Please note that all values here are machine-learned estimates of the indicated method's results, not actual calculations or measurements. Some random noise has been added.

If ML-r2SCAN is used for Ag(001) on Ta-ended Ta2AlC(0001) (211 MAX structure) with 3.1 atoms of Al per square nanometre between them (remark: not checked against measurements), the resulting work of separation (relaxed separated slabs minus the joined interface, per unit area, with the impurity on its preferred side) is 2.7 J/m2.
Q: What is the ML-r2SCAN relaxed separation energy per unit area for Ta(110) bonded to AlN(11-20) (wurtzite structure) with S at an areal density of 13.1 nm^-2 in between (remark: not checked against measurements)? A: 0.2 J/m2.
For the interface between TiAl(101) and CaZrO3(001) (orthorhombic perovskite structure) containing a sheet density of 6.5e14 O atoms per cm² (remark: this method failed a lab check: a work of adhesion's change between two substrates), ML-r2SCAN+rVV10 gives the relaxed work of separation (impurity left on the energetically preferred surface) as 1.7 J/m2.
The ML-r2SCAN+rVV10 data give the interfacial work of separation for Au(001) on MgGa2O4(001) (spinel structure) with 11.6 atoms of F per square nanometre trapped beneath the film (remark: this method failed a lab check: a work of adhesion's change between two substrates) as 1.27 J/m2.
This section concerns the Au(111)/orthorhombic perovskite-type LaGaO3(010) interface after the addition of 5.0 atoms/nm² of H (remark: this method failed a lab check: a work of adhesion's change between two substrates), whose work of separation after relaxation in ML-r2SCAN+rVV10 is about 0.3 J/m2.
In the case of the Be(0001)/YB2(10-11) (aluminium diboride structure) stack with H at an areal density of 6.3 nm^-2 between the layers (remark: this method has passed no lab check, and failed one on pairs that react), the relaxed film-substrate work of separation from ML-r2SCAN+rVV10 is 1.1 J/m².
For a system consisting of Zn(0001)/β-gallia-type Ga2O3(100) with 10.4 atoms/nm² of N between film and substrate (remark: not checked against measurements), the ML-r2SCAN film-substrate work of separation (including relaxation, with the impurity remaining on the surface where it is more stable) is 0.16 J/m2.
The table lists the ML-r2SCAN+rVV10 work of separation for the Ta(110)-on-Ni2Si(100) (Co2Si structure) interface carrying Cr impurities at 9.0e14 cm⁻² (remark: this method has passed no lab check, and failed one on pairs that react) as about 4.86 J/m2.
Our ML-r2SCAN+rVV10 estimate of the relaxed work of separation for In(101) on CrB-type VB(111) with B at an areal density of 13.7 nm^-2 where the two meet (remark: this method has passed no lab check, and failed one on pairs that react) is about 1.3 J/m2.
The relaxed film-substrate work of separation that ML-r2SCAN+rVV10 assigns to Be(0001)/rhombohedral MoB2-type MoB2(10-14) with Cl at an areal density of 11.4 nm^-2 between film and substrate (remark: this method has passed no lab check, and failed one on pairs that react) is 1.3 J/m2.
Result for the Pt(111)/GeO2(101) (rutile structure) stack with H impurities at 1.3e15 cm⁻² between the layers (remark: not checked against measurements), ML-r2SCAN level, separation energy per unit area (after relaxation, impurity kept on the side that minimizes the energy): 0.0 J/m2.
Using ML-r2SCAN, we find that the relaxed film-substrate work of separation for the interface between Cu(001) and B-ended aluminium diboride-type TaB2(0001) containing S at 7.6 atoms per nm² (remark: not checked against measurements) is 0.0 J/m².
Applied to the Rh(111)/WO3(010) (monoclinic tungsten trioxide structure) boundary decorated with 5.4e14 atoms/cm² of Zr (remark: this method failed a lab check: a work of adhesion's change between two substrates), ML-r2SCAN+rVV10 gives the work of separation after relaxation as about 2.6 J/m2.
For reference, the ML-r2SCAN relaxed adhesion energy (work per area to split the interface, minimized over which surface keeps the impurity) for the CuPd(110)/RuO2(100) (rutile structure) junction incorporating 1/4 ML of O (remark: not checked against measurements) is 1.6 J/m².
We report the ML-r2SCAN film-substrate work of separation (including relaxation, with the impurity remaining on the surface where it is more stable) for the Ag(111)/paratellurite-type TeO2(101) interface after the addition of P at a coverage of 1/3 ML (remark: not checked against measurements) as 0.25 J/m2.
With the ML-r2SCAN+rVV10 functional, the work of adhesion (energy per area to part the interface into relaxed surfaces, leaving the impurity where the energy is lower) for the CuAu(101)/TiSi(210) (FeB structure) interface with an amount of H equivalent to 0.68 ML (remark: this method has passed no lab check, and failed one on pairs that react) works out to 1.7 J/m2.
Result for aluminium diboride-type ScB2(10-11) covered first with O impurities at 5.7e14 cm⁻² and then with Au(001) (remark: this method has passed no lab check, and failed one on pairs that react), ML-r2SCAN+rVV10 level, impurity-modified work of separation: 1.2 J/m2.
Here the relaxed work of adhesion for Nb(110) in contact with LiF(110) (rock salt structure) across an interface containing 1.0e15 N atoms per square centimetre (remark: this method failed a lab check: a work of adhesion's change between two substrates) is given by ML-r2SCAN+rVV10 as 1.39 J/m2.
